ML-DFT-r2SCAN predicts that the scandium palladium carbide Sc₆PdC₄ (No. 63) has a bulk modulus of 123 GPa.
ML-DFT-r2SCAN predicts that Ca3NiSnGeO8 (R3) has a bulk modulus of 139 GPa.
ML-DFT-r2SCAN predicts that PbPr2Ge2S8 (Cc) has a bulk modulus of 40.8 GPa.
ML-DFT-r2SCAN gives Ag₅HgSbO₆ (No. 163) a bulk modulus of 104 GPa.
ML-DFT-r2SCAN predicts that Hf5ZrCo4 (Cm) has a bulk modulus of 131 GPa.
ML-DFT-r2SCAN gives Ca₃AgSn₃ intermetallic (No. 44) a bulk modulus of 42.7 GPa.
ML-DFT-r2SCAN predicts that NaCuZn (Pnma) has a bulk modulus of 47.3 GPa.
ML-DFT (LDA) predicts that the scandium palladium silicide ScPd₆Si₄ (No. 187) has a bulk modulus of 197 GPa.
ML-DFT-r2SCAN gives Cu3Ag (I4/mmm) a bulk modulus of 140 GPa.
ML-DFT-r2SCAN gives the rhodium zinc silicide Rh₄Zn₃Si (No. 166) a bulk modulus of 214 GPa.
ML-DFT-r2SCAN predicts that Y₃Pd₃Zn intermetallic (No. 63) has a bulk modulus of 93 GPa.
ML-DFT-r2SCAN gives Zr₂Rh₃Al intermetallic (No. 25) a bulk modulus of 171 GPa.